Estimates for ideal, clean interfaces

crystal	functional	remark	work of separation W_sep [J/m²]
tetragonal BaTiO₃(110) covered by cubic TbZn(110)	ML-r2SCAN+rVV10	this method failed a lab check: work of separation	1.81